Task: estimate the ML-r2SCAN+rVV10 with HSE06 band edges result for Au(100)/Cu2CdSnS4(103), lattice match 3 (remark: this method failed a lab check).
Answer: n-type Schottky barrier height 0.37 eV

Task: estimate the ML-r2SCAN+rVV10 with HSE06 band edges result for ScPd3(100)/ZrSe2(0001) (remark: this method failed a lab check).
Answer: n-type Schottky barrier height 0.15 eV

Task: estimate the ML-r2SCAN+rVV10 with HSE06 band edges result for Nb5Te4(100)/YTaO4(010) (remark: this method failed a lab check).
Answer: n-type Schottky barrier height 1.10 eV

Q: What does ML-r2SCAN+rVV10 with HSE06 band edges give for Au(111)/Cu2CdSnS4(001) (remark: this method failed a lab check)?
A: The n-type Schottky barrier height is 0.24 eV.

Task: estimate the ML-r2SCAN+rVV10 with HSE06 band edges result for Ni3S2(10-11)/CaGeN2(100) (remark: this method failed a lab check).
Answer: n-type Schottky barrier height 2.42 eV

Q: What does ML-r2SCAN+rVV10 with HSE06 band edges give for TiAl(101)/HfSiO4(101) (remark: this method failed a lab check)?
A: The n-type Schottky barrier height is 2.86 eV.

Q: What does ML-r2SCAN+rVV10 with HSE06 band edges give for Pt(100)/BaSe(100), lattice match 2 (remark: this method failed a lab check)?
A: The n-type Schottky barrier height is 0.84 eV.

Task: estimate the ML-r2SCAN+rVV10 with HSE06 band edges result for Cu(100)/Cs2Se3(010) (remark: this method failed a lab check).
Answer: n-type Schottky barrier height 0.29 eV